{"formula": "a-ZrO2/Mg3Co interface", "xc": "ML-r²SCAN", "remark": "a learned potential made the glass; this method failed a lab check", "effective work function [eV]": 3.51}
{"formula": "Li3GdI6", "sg": "C2/m, no. 12", "case": "(010) slab", "xc": "ML-r²SCAN", "ionization potential [eV]": 6.68}
{"formula": "BiV8N9", "sg": "R-3m, no. 166", "xc": "ML-r²SCAN", "bulk modulus [GPa]": 266}
{"formula": "amorphous Zr11Si7Se76Te6", "xc": "ML-r2SCAN+rVV10", "remark": "a learned potential made the glass", "Young's modulus [GPa]": 16.6}
{"formula": "CaPbHf2O6", "sg": "Pmc21, no. 26", "xc": "ML-r2SCANh", "remark": "without LO-TO splitting", "top optical phonon [cm⁻¹]": 796}
{"formula": "BaRa7N4Cl4", "sg": "Cmce, no. 64", "xc": "ML-HSE06", "predicted band gap [eV]": 1.49}
{"formula": "indium phosphide (110)/tantalum nitride interface", "xc": "ML-r²SCAN", "interface energy [J/m²]": -0.28}
{"formula": "K4FeTe3", "sg": "P-6m2, no. 187", "xc": "ML-r2SCANh", "remark": "without LO-TO splitting", "top optical phonon [cm⁻¹]": 205}
{"formula": "HoMo2Ge4", "sg": "I4/mmm, no. 139", "case": "(001) slab", "xc": "ML-RPBE", "adsorption energy of S by RPBE [eV]": -1.41}
{"formula": "SrPb2S3", "sg": "Immm, no. 71", "xc": "ML-HSE06", "predicted band gap [eV]": 2.04}
{"formula": "potassium bromide (001) (rock salt type) with a sodium(110) overlayer", "xc": "ML-r2SCAN+rVV10 with HSE06 band edges", "electron barrier [eV]": 0.97}
{"formula": "Fe0.5Hf0.17B0.33 metallic glass", "xc": "ML-r²SCAN", "remark": "a learned potential made the glass", "formation energy [eV/atom]": -0.14}
{"formula": "amorphous silicon barium oxynitride (Ba/(Si+Ba) = 0.14, N/(N+O) = 0.5)", "xc": "ML-r2SCAN+rVV10", "remark": "a learned potential made the glass", "Young's modulus [GPa]": 117}
{"formula": "cubic beryllium sulfide (111)B contacted by hexagonal Hf5Ge3(0001)", "xc": "ML-r2SCAN+rVV10 with HSE06 band edges", "remark": "this method failed a lab check", "electron barrier [eV]": 1.11}
{"formula": "ZnNiO2", "sg": "C2/m", "case": "at 300 K", "xc": "ML-r2SCAN+U", "isotopically pure lattice thermal conductivity [W/(m K)]": 14.0}
{"formula": "InGaO2", "sg": "R-3m", "case": "(01-12) surface", "xc": "ML-r²SCAN", "work function [eV]": 4.29}